1. potassium sodium gallium fluoride (KNa2GaF6) (No. 146), (10-11) facet: ML-r²SCAN surface energy 0.47 J m-2
2. Cs2PoS3 (No. 15): ML-r2SCAN+rVV10 conduction-band effective mass 0.83 m₀
3. amorphous 83.5In2O3-16.5MgO (mol%): ML-r2SCAN+rVV10 (remark: a learned potential made the glass) E-modulus 111 GPa
4. Nb3Cu13Ni15Pd2Rh3 (F-43m): ML-r²SCAN plasma frequency 2.51 eV
5. I4/mmm Sr2ZnN2(001) on Fm-3m Cu(100), fit 2: ML-r2SCAN+rVV10 (remark: this method failed a lab check) interfacial work of separation 1.34 J m-2
6. Sc (No. 141), Sc vacancy diffusion, path: the easiest: ML-r2SCAN on a learned potential's paths migration barrier E_m 0.47 eV
7. amorphous SiO2/HfO2 interface modified by an oxide layer of 75 at.% Ti and 25 at.% Po on a cation basis: ML-r²SCAN (remark: a learned potential made the glass; this method failed a lab check; the HfO2 is largely crystalline) V_th shift -0.568 V
8. potassium cadmium zinc fluoride (K2CdZnF6) (No. 2): ML-PBEsol+U static k value 9.5
9. junction between BiScO3 and PbSnxTi1−xO3 (x = 0.25) on a (001) BaHf0.25Ti0.75O3 substrate: an ML model of a dielectric-dependent hybrid + SOC (remark: this method failed a lab check) ΔE_v (BiScO3 relative to PbSn0.25Ti0.75O3) -0.14 eV
10. Ba2LuHfZr3BrO11 (C2/m), (010) surface: ML-r2SCAN+rVV10 ionisation energy 5.73 eV
11. Sr-Ag-Ti compound Sr2AgTi2 (No. 12): ML-r²SCAN bulk modulus 31.8 GPa
12. Ti-Cu-Au compound Ti2CuAu2 (No. 12): ML-r²SCAN plasma frequency 2.58 eV
13. Mg-Zn-Al compound MgZn2Al (No. 113): ML-r²SCAN formation energy per atom 0.00 eV per atom
14. InCuON (Imm2): ML-r²SCAN plasma frequency 1.88 eV
15. junction between InAs and In0.25Al0.4375Ga0.3125As on a (110) AlAs0.3125Sb0.6875 substrate: ML-HSE06 + SOC (remark: this method failed a lab check) ΔE_c (In0.25Al0.4375Ga0.3125As relative to InAs) 0.36 eV
16. C (P63/mmc), dilute Ir solute: ML-r2SCAN+rVV10 solution energy referenced to the solute's elemental chemical potential 5.61 eV
17. YPO4 (100) (zircon structure) covered by TiN (001): ML-r2SCAN+rVV10 with HSE06 band edges Schottky barrier to the conduction band 2.50 eV
18. lanthanum osmium germanide (La4OsGe3) (No. 13): ML-r2SCAN+rVV10 bulk modulus 64 GPa
19. Sr2Ca4Sc2PdO10 (No. 155): ML-HSE06 with spin-orbit coupling where it matters, over all directions conduction-band effective mass 6.7 m₀
20. cubic Laves phase LuIr2: ML-r²SCAN intrinsic resistivity at 300 K 88 μΩ·cm
21. Ti4VC4N (No. 87): ML-r²SCAN intrinsic resistivity at 300 K 30.2 μΩ·cm
22. CaFe2O4-type NaCrTiO4, neutral O vacancy, O-rich regime: ML-r²SCAN E_form 5.22 eV
23. Fm-3m TiN(100) on Fm-3m CeO2(111): ML-r2SCAN+rVV10 with HSE06 band edges (remark: this method failed a lab check) Schottky barrier to the conduction band 0.75 eV
24. P6/mmm AlB2(10-12) on R3m BaTiO3(11-20): ML-r2SCAN+rVV10 with HSE06 band edges (remark: this method failed a lab check) Schottky barrier to the conduction band 0.26 eV